Surrogate-model predictions

Within ML-estimated HSE06, a nearest-neighbor pair of interstitial Li and Ag on the Ga site in wurtzite GaN (P63mc) is found to have a binding energy (Fermi level at mid-gap) of 1.43 eV. Within ML-HSE06, an extra Li atom between lattice sites and Ag at a site normally held by Si on neighbouring sites in diamond cubic Si is found to have an energy released by the reaction Ag_Si(0) + Li_i(+1) → Ag_Si–Li_i(+1) of 0.42 eV. Within ML-predicted HSE06, an interstitial C atom adjacent to substitutional Ti on the B site in bulk hexagonal BN is found to have a charge-neutral pair binding energy of 1.93 eV. Within surrogate HSE06, the Sc_Hf-K_i pair in monoclinic HfO2 is found to have a stabilization energy of the pair in Sc_Hf(0) + K_i(+1) → Sc_Hf–K_i(+1) of 0.36 eV. Ga on Sn's site next to P on O's site in α-SnO was studied in ML-predicted HSE06, where its pair binding energy at total charge -1 equals 0.38 eV. A complex of C on the O site and a Na interstitial in wurtzite ZnO (P63mc) was studied in ML-predicted HSE06, where its energy released by the reaction C_O(0) + Na_i(+1) → C_O–Na_i(+1) equals 0.2 eV. An extra, interstitial F atom beside substitutional Cl on the O sublattice in theta-Al2O3 (C2/m) was studied in ML-predicted HSE06, where its binding energy (positive if they attract) (Cl_O(+1) + F_i(+1) → Cl_O–F_i(+2)) equals 0.17 eV. The first-neighbour pair formed by Ta occupying one Zr site and Cr at an interstitial site in monoclinic ZrO2 was studied in ML-HSE06, where its complex binding energy, Ta_Zr(+1) + Cr_i(+1) → Ta_Zr–Cr_i(+2) equals -0.08 eV. The C_i-Li_i complex in c-In2O3 was studied in surrogate HSE06, where its binding energy at E_F = the conduction band's bottom equals 0.46 eV. Ge at a site normally held by Y with the K-on-Y substitution as its nearest neighbour in bixbyite Y2O3 was studied in ML-HSE06, where its binding energy for Ge_Y(-1) + K_Y(-2) → Ge_Y–K_Y(-3) equals -0.12 eV. Within ML-HSE06, K at a site normally held by Ga as a nearest neighbour of Ge on the Ga sublattice in InGaZnO4 (P2/m) (an ordered alloy) is found to have a charge-neutral pair binding energy of 2.52 eV. A Cl atom occupying a C site paired with F in place of one C atom in 4H-SiC was studied in ML-predicted HSE06, where its pair binding energy (Cl_C(+3) + F_C(+1) → Cl_C–F_C(+4)) equals -0.14 eV. Within surrogate HSE06, the 1NN complex of F at a site normally held by P with an interstitial O atom in zinc-blende GaP is found to have a fixed-charge binding energy for F_P(-2) + O_i(0) → F_P–O_i(-2) of 0.96 eV. Interstitial Na next to interstitial O in α-quartz SiO2 was studied in ML-HSE06, where its binding energy (positive if they attract) (Na_i(+1) + O_i(-1) → Na_i–O_i(0)) equals 1.59 eV. Within ML-HSE06, As on Si's site next to S on O's site in hafnon, HfSiO4 is found to have a defect-pair binding energy for As_Si(+1) + S_O(+4) → As_Si–S_O(+5) of -1.06 eV. Within ML-estimated HSE06, C occupying one N site and P on the Al sublattice side by side in wurtzite AlN is found to have a binding energy (positive if they attract) (C_N(0) + P_Al(+2) → C_N–P_Al(+2)) of 0.82 eV. Within estimated HSE06, the S-on-Si substitution adjacent to a single Li interstitial in zinc-blende SiGe (F-43m) (an ordered alloy) is found to have a binding energy (positive if they attract) (S_Si(0) + Li_i(+1) + e⁻ → S_Si–Li_i(0)) of 0.58 eV. Hf on Ga's site next to P on O's site in β-Ga2O3 (C2/m) was studied in surrogate HSE06, where its pair binding energy at total charge 0 equals 0.08 eV. A P_C substitution next to a Ni_i interstitial in diamond was studied in ML-HSE06, where its binding energy evaluated at mid-gap equals 0.06 eV. A nearest-neighbor pair of Zn at a Mo site and a Be atom occupying a Mo site in bulk 2H-MoS2 was studied in ML-HSE06, where its binding energy at E_F = the valence band's top equals 1.09 eV. Within ML-predicted HSE06, a complex of the Ca-on-Hf substitution and one H atom in an interstitial position at nearest-neighbour separation in HfZrO4 (Pc) (an ordered alloy) is found to have a binding energy (positive if they attract) (Ca_Hf(-2) + H_i(-1) → Ca_Hf–H_i(-3)) of 0.14 eV. Within ML-HSE06, substitutional Ga on the B site next to B occupying one As site in cubic BAs (F-43m) is found to have a binding energy for all-neutral constituents of 0.8 eV. Within surrogate HSE06, a Hf atom occupying an In site beside B on the In site in zinc-blende InP is found to have a binding energy of the pair in charge state +1 of -0.01 eV.